Machine-learning estimates, not calculations

Within estimated r2SCAN+rVV10, TiAl(101) on SrO(110) (rock salt structure) (remark: this method failed a lab check: a work of adhesion's change between two substrates) is found to have a work of separation of 2.05 J m⁻².
hexagonal Nb5N6 (0001) on top of tetragonal Zr2Ni (110) was studied in estimated r2SCAN+rVV10, where its work of separation equals 5 J m⁻².
Within estimated r2SCAN+rVV10, FeB-type ZrGe (001) on top of bcc Cr (110) is found to have a work of separation of 2.9 J m⁻².
rhombohedral HgIn (10-14) on top of zircon-type HfSiO4 (110) was studied in estimated r2SCAN+rVV10 (remark: this method failed a lab check: work of separation), where its work of separation equals 0.4 J m⁻².
hexagonal Ti (10-11) on top of CaCu5-type ThIr5 (10-10) was studied in estimated r2SCAN+rVV10, where its work of separation equals 6.3 J m⁻².
Within estimated r2SCAN+rVV10, tetragonal GeO2 (100) on top of A-type Nd2O3 (01-11) is found to have a work of separation of 1.5 J m⁻².
4H SiC (0001)A on top of hexagonal LiO (0001) was studied in estimated r2SCAN+rVV10, where its work of separation equals 4.47 J m⁻².
bcc Nb (110) on top of orthorhombic YF3 (111) was studied in estimated r2SCAN+rVV10 (remark: this method failed a lab check: work of separation), where its work of separation equals 1.01 J m⁻².
P63/mmc Mg(0001) on P63/mmc NiAs(10-11) was studied in estimated r2SCAN+rVV10, where its work of separation equals 1.99 J m⁻².
Mo-ended MoB2 (0001) with a Li (110) overlayer was studied in estimated r2SCAN+rVV10 (remark: this method has passed no lab check, and failed one on pairs that react), where its work of separation equals 2.08 J m⁻².
Within estimated r2SCAN+rVV10, Immm Ti3B4(001) on P63/mmc Ti3Al(10-10) is found to have a work of separation of 3.28 J m⁻².
monoclinic TaSe3 (001) on top of cubic YB6 (110) was studied in estimated r2SCAN+rVV10, where its work of separation equals 1.1 J m⁻².
P-3m1 Pd3P2S8(0001) on R-3m NaErS2(0001) was studied in estimated r2SCAN+rVV10, where its work of separation equals 0.28 J m⁻².
cubic CdS (111)A on top of orthorhombic PbBr2 (001) was studied in estimated r2SCAN+rVV10, where its work of separation equals 0.44 J m⁻².
orthorhombic CsS (010) on top of cubic Li2S (111) was studied in estimated r2SCAN+rVV10, where its work of separation equals 0.26 J m⁻².
Within estimated r2SCAN+rVV10, hexagonal TiSe (10-10) on top of cubic AgSbF6 (100) (remark: this method failed a lab check: work of separation) is found to have a work of separation of 0.67 J m⁻².
Within estimated r2SCAN+rVV10, P6/mmm FeSn(20-21) on R-3c GaF3(01-12) (remark: this method failed a lab check: work of separation) is found to have a work of separation of 0.57 J m⁻².
Within estimated r2SCAN+rVV10, orthorhombic YSi (001) on top of orthorhombic Pd3S (001) is found to have a work of separation of 3.44 J m⁻².
Within estimated r2SCAN+rVV10, chalcopyrite AgInTe2 (110) on top of tetragonal BaTiO3 (210) is found to have a work of separation of 0.78 J m⁻².
P212121 BaGeO3(001) on I4/mmm Na2HgO2(001) was studied in estimated r2SCAN+rVV10, where its work of separation equals 0.48 J m⁻².
cubic TaN (100) on top of orthorhombic Pd3B (110) was studied in estimated r2SCAN+rVV10, where its work of separation equals 2.76 J m⁻².
La2O3 (0001) with a Sr (001) overlayer was studied in estimated r2SCAN+rVV10 (remark: this method failed a lab check: a work of adhesion's change between two substrates), where its work of separation equals 0.72 J m⁻².
Within estimated r2SCAN+rVV10, Cu3Au(111) on VC(001) (rock salt structure) (remark: this method has passed no lab check, and failed one on pairs that react) is found to have a work of separation of 2.18 J m⁻².
Within estimated r2SCAN+rVV10, orthorhombic Mo2C (010) on top of hexagonal Ti3Se4 (10-10) is found to have a work of separation of 2.24 J m⁻².
Within estimated r2SCAN+rVV10, L12 NbRh3 (100) on top of cubic HfW2 (100) is found to have a work of separation of 5.62 J m⁻².
Within estimated r2SCAN+rVV10, RuO2 (110) with a Pb (001) overlayer (remark: this method has passed no lab check, and failed one on pairs that react) is found to have a work of separation of 1.41 J m⁻².
Within estimated r2SCAN+rVV10, hexagonal Sr (0001) on top of rhombohedral Bi2Te2Se (0001) (remark: this method failed a lab check: work of separation) is found to have a work of separation of 1.32 J m⁻².
cubic Ir (111) on top of bcc Li (111) was studied in estimated r2SCAN+rVV10, where its work of separation equals 3.51 J m⁻².
fcc Pt (111) on top of cubic Sr3SnO (100) was studied in estimated r2SCAN+rVV10, where its work of separation equals 2.73 J m⁻².
hexagonal InGaO3 (0001) on top of tetragonal YPO4 (110) was studied in estimated r2SCAN+rVV10, where its work of separation equals 0.99 J m⁻².
bcc Nb (100) on top of hexagonal YB2 (10-11) was studied in estimated r2SCAN+rVV10, where its work of separation equals 3.48 J m⁻².
Within estimated r2SCAN+rVV10, monoclinic Ni3Sn4 (100) on top of hexagonal Be (10-11) is found to have a work of separation of 2.72 J m⁻².